Estimated by a model fitted to DFT

crystal  functional  remark  result
CaCu5-type YCo5 (0001) on top of trigonal TiSe2 (0001)  ML-predicted r2SCAN+rVV10  -  work per unit area to separate the interface into two free surfaces 1.7 J/m2
cubic YMg (110) on top of spinel MgSc2S4 (110)  ML-predicted r2SCAN+rVV10  this method failed a lab check: work of separation  work per unit area to separate the interface into two free surfaces 1.6 J/m2
R-3m Bi(0001) on Pmn21 Cu2CdSiSe4(010)  ML-predicted r2SCAN+rVV10  this method failed a lab check: work of separation  work per unit area to separate the interface into two free surfaces 0.3 J/m2
orthorhombic CuTe (001) on top of Td-TaIrTe4 (001)  ML-predicted r2SCAN+rVV10  -  work per unit area to separate the interface into two free surfaces 0.3 J/m2
Al3Sc (111)–HfO2 (101) (tetragonal zirconia type) interface  ML-predicted r2SCAN+rVV10  this method failed a lab check: a work of adhesion's change between two substrates  reversible work per unit area to separate the interface into two free surfaces 1.3 J/m2
Chevrel-phase Mo3Te4 (10-11) on top of marcasite-type CuSe2 (010)  ML-predicted r2SCAN+rVV10  -  work per unit area to separate the interface into two free surfaces 0.4 J/m2
cubic ScAs (100) on top of tetragonal Ba4As2O (001)  ML-predicted r2SCAN+rVV10  this method failed a lab check: work of separation  work per unit area to separate the interface into two free surfaces 0.6 J/m2
cubic LuNiSb (110) on top of tetragonal CuGaTe2 (110)  ML-predicted r2SCAN+rVV10  -  work per unit area to separate the interface into two free surfaces 1.8 J/m2
Im-3m Mo(110) on R-3m RbHoS2(0001)  ML-predicted r2SCAN+rVV10  this method failed a lab check: work of separation  work per unit area to separate the interface into two free surfaces 0.3 J/m2
cubic HfC (100) on top of tetragonal Ba4As2O (001)  ML-predicted r2SCAN+rVV10  this method failed a lab check: work of separation  work per unit area to separate the interface into two free surfaces 0.7 J/m2
trigonal Ti3O (10-10) on top of bcc Li (100)  ML-predicted r2SCAN+rVV10  -  work per unit area to separate the interface into two free surfaces 1.9 J/m2
P63/mmc Mg(0001) on Cmmm Nb5B6(010)  ML-predicted r2SCAN+rVV10  -  work per unit area to separate the interface into two free surfaces 2.7 J/m2
cubic C (111) on top of cubic PbS (100)  ML-predicted r2SCAN+rVV10  -  work per unit area to separate the interface into two free surfaces 2 J/m2
body-centered tetragonal In (101) on top of orthorhombic Ba3P4 (110)  ML-predicted r2SCAN+rVV10  this method failed a lab check: work of separation  work per unit area to separate the interface into two free surfaces 0.8 J/m2
hexagonal TaB2 (0001) on top of tetragonal Mn2Au (110)  ML-predicted r2SCAN+rVV10  -  work per unit area to separate the interface into two free surfaces 4 J/m2
orthorhombic NiSi (001) on top of cubic ScS (100)  ML-predicted r2SCAN+rVV10  -  work per unit area to separate the interface into two free surfaces 1.6 J/m2
trigonal Sc2C (0001) on top of orthorhombic SrHfO3 (010)  ML-predicted r2SCAN+rVV10  this method failed a lab check: work of separation  work per unit area to separate the interface into two free surfaces 1.7 J/m2
rhombohedral NaNO3 (10-11) on top of α-BiTaO4 (010)  ML-predicted r2SCAN+rVV10  -  work per unit area to separate the interface into two free surfaces 0.5 J/m2
P21/c Ca3WO6(001) on Fm-3m MgS(100)  ML-predicted r2SCAN+rVV10  -  work per unit area to separate the interface into two free surfaces 0.9 J/m2
fcc Au (111) on top of delafossite PtCoO2 (11-20)  ML-predicted r2SCAN+rVV10  -  work per unit area to separate the interface into two free surfaces 1.8 J/m2
I41md NbAs(001) on Cmcm Zr3AlN(001)  ML-predicted r2SCAN+rVV10  -  work per unit area to separate the interface into two free surfaces 3.7 J/m2
NiAs-type RhTe (10-11) on top of hexagonal BaAgP (0001)  ML-predicted r2SCAN+rVV10  this method failed a lab check: work of separation  work per unit area to separate the interface into two free surfaces 1.2 J/m2
orthorhombic Co2Si (001) on top of hexagonal NbAu2 (10-10)  ML-predicted r2SCAN+rVV10  -  work per unit area to separate the interface into two free surfaces 4.4 J/m2
hexagonal Ti5Si3 (10-10) on top of rhombohedral B6P (10-11)  ML-predicted r2SCAN+rVV10  this method failed a lab check: work of separation  work per unit area to separate the interface into two free surfaces 4.8 J/m2
cubic Co2MnSi (111) on top of cubic Ca (111)  ML-predicted r2SCAN+rVV10  -  work per unit area to separate the interface into two free surfaces 3.1 J/m2
cubic Yb (111) on top of bcc K (111)  ML-predicted r2SCAN+rVV10  -  work per unit area to separate the interface into two free surfaces 0.6 J/m2
orthorhombic PbCl2 (100) on top of trigonal SrMg2Sb2 (10-11)  ML-predicted r2SCAN+rVV10  -  work per unit area to separate the interface into two free surfaces 0.5 J/m2
tetragonal TaAs (103) on top of fergusonite GdNbO4 (010)  ML-predicted r2SCAN+rVV10  this method failed a lab check: work of separation  work per unit area to separate the interface into two free surfaces 0.8 J/m2
I-42m Cu2ZnGeS4(103) on Pnma BaCO3(001)  ML-predicted r2SCAN+rVV10  -  work per unit area to separate the interface into two free surfaces 0.4 J/m2
hexagonal La10Si8O3 (10-10) on top of hexagonal Hf (0001)  ML-predicted r2SCAN+rVV10  -  work per unit area to separate the interface into two free surfaces 2.7 J/m2
F-43m InSb(110) on Pm-3m TlBr(110)  ML-predicted r2SCAN+rVV10  -  work per unit area to separate the interface into two free surfaces 0.3 J/m2
tetragonal Ti5Te4 (110) on top of α-BaCu2S2 (001)  ML-predicted r2SCAN+rVV10  this method failed a lab check: work of separation  work per unit area to separate the interface into two free surfaces 0.9 J/m2